Compound, Symmetry, Case, Method, Remark, (0/−) acceptor level above the valence band [eV]
Cu2ZnSiSe4, #31, Li dopant on a Zn site (LiZn), ML-r2SCAN with HSE06 band edges, further charges may be stable, 0.06
La2SiO5, #15, N dopant on an O site (NO), ML-r2SCAN with HSE06 band edges, further charges may be stable, 2.27
LiInSn2P4, I-4, P vacancy, ML-HSE06 hybrid DFT, further charges may be stable, 0.93
AgAuF4, #140, S dopant on a F site (SF), ML-HSE06 hybrid DFT, further charges may be stable, 1.82
IrAs3, #204, C dopant on an As site (CAs), ML-HSE06 hybrid DFT, further charges may be stable, 0.00
Cd4Te3Se, #160, H at an interstitial site (H_i), ML-HSE06 hybrid DFT, further charges may be stable, 1.19
In2AsP, #160, Fe dopant on an In site (FeIn), ML-r2SCAN+rVV10 with HSE06 band edges, further charges may be stable, 0.59
monoclinic Ba2BiSbO6, -, N dopant on an O site (NO), ML-DD-RSH-CAM, further charges may be stable, 1.05
Cd2NF, Fd-3m, C on N's site, ML-HSE06 hybrid DFT, further charges may be stable, 1.08
GaPO4, #152, O self-interstitial (O_i), ML-r2SCAN with HSE06 band edges, further charges may be stable, 3.77
Rb4SrCl6, #167, vacancy on the Sr sublattice (VSr), ML-DD-RSH-CAM, further charges may be stable, 3.27
LiAl7O2N6, #10, Ge dopant on a N site (GeN), ML-DD-RSH-CAM, further charges may be stable, 3.80
Ga5P3Se3, #25, N dopant on a Se site (NSe), ML-HSE06 hybrid DFT, further charges may be stable, 0.30
ZrGeO4, #141, N dopant on an O site (NO), ML-HSE06 hybrid DFT, further charges may be stable, 2.48
MgAl2O4, Fd-3m, N on O's site, ML-r2SCAN with HSE06 band edges, further charges may be stable, 2.87
AlN, #194, Al antisite on the N site (AlN), ML-HSE06 hybrid DFT, further charges may be stable, 3.55
Cu3NbSe2S2, #35, N dopant on a S site (NS), ML-HSE06 hybrid DFT, further charges may be stable, 0.61
scheelite-type SrZnF4, -, Sc dopant on a Sr site (ScSr), ML-r2SCAN with HSE06 band edges, further charges may be stable, 6.91
Sr2CuO2Br, #166, F dopant on an O site (FO), ML-r2SCAN with HSE06 band edges, further charges may be stable, 3.20
cubic MgO2, -, Cl dopant on an O site (ClO), ML-r2SCAN with HSE06 band edges, further charges may be stable, 3.26
Ba2Zn2P2BrF, #129, vacancy on the Zn sublattice (VZn), ML-r2SCAN with HSE06 band edges, further charges may be stable, 0.18
BeSnSbAs, #9, vacancy on the As sublattice (VAs), ML-r2SCAN+rVV10 with HSE06 band edges, further charges may be stable, 0.35
LiAlTe2, I-42d, Hf on Al's site, ML-HSE06 hybrid DFT, further charges may be stable, 2.62
CdIn3Bi3Te4, #44, vacancy on the Te sublattice (VTe), ML-r2SCAN+rVV10 with HSE06 band edges, further charges may be stable, 0.34